Estimates for ideal, clean interfaces

estimated r2SCAN+rVV10 run on Au(111) (Fm-3m) on top of Mg2V2O7(010) (P-1) (remark: this method failed a lab check: work of separation) finished: W_sep = 0.45 J/m^2